Machine-learning estimates for materials that may not exist:

Calculations on cubic NaCl(100)/monoclinic BiVO₄(010) with ML-r2SCAN+rVV10 (remark: this method failed a lab check) yield an interfacial work of separation of 0.6 J/m2.
With ML-r2SCAN+rVV10, we obtain for amorphous 84.5SiO₂·7La₂O₃·8.6TiO₂ (remark: a learned potential made the glass) a density of 2.9 g/cm^3.
With ML-r2SCAN+U, we obtain for La2SiGeO7 (space group C2/m) a predicted E_gap of 4.8 eV.
Calculations on Fe2Cu3Pt2 (space group P4122) with ML-r²SCAN yield an intraband plasma frequency of 4.8 eV.